LaYAg2B2N2 [P4mm] by ML-r2SCAN meta-GGA => interband ε2 (1.25 eV) 12.4